At the ML-r²SCAN+rVV10 level, Pd2Zr2YSm2F25 in P-1, triclinic shows a shear modulus of 25.1 GPa.

According to ML-DFT-r2SCAN, iron tin carbide (Fe6Sn10C5) in Pnnm, orthorhombic has a shear modulus of 48.9 GPa.